Machine-learning estimates, not calculations

estimated r2SCAN+rVV10 run on α-W (110) on a Hf₅Si₃ (101̄1) substrate finished: interface separation energy = 4.33 J/m^2